{"compound": "Sb22Te11Se67 glass", "method": "ML-r²SCAN+rVV10", "remark": "a learned potential made the glass", "Young's modulus (Y) [GPa]": 17.9}
{"compound": "24.2Al2O3·43.5SiO2·32.3HfO2 glass", "method": "ML-r²SCAN+rVV10", "remark": "a learned potential made the glass", "Young's modulus (Y) [GPa]": 109}
{"compound": "amorphous N79Si21 oxynitride with 18% N", "method": "ML-r²SCAN+rVV10", "remark": "a learned potential made the glass", "Young's modulus (Y) [GPa]": 42.0}
{"compound": "As28Se72 glass", "method": "ML-r²SCAN+rVV10", "remark": "a learned potential made the glass", "Young's modulus (Y) [GPa]": 13.6}